Machine-learning estimates, not calculations

| compound | space group | case | method | remark | result |
|---|---|---|---|---|---|
| 4H-SiC | P6₃mc | Niᵢ–Bi_C complex | estimated HSE06 | shallow levels aren't counted | E(3+/2+) - E_VBM 0.02 eV |
| c-Si | - | complex of the vanadium interstitial and substitutional Sb | estimated HSE06 | shallow levels aren't counted | E(2+/+) - E_VBM 0.63 eV |
| ZB GaAs | - | N_As–F_As complex | estimated HSE06 | shallow levels aren't counted | E(+/0) - E_VBM 0.67 eV |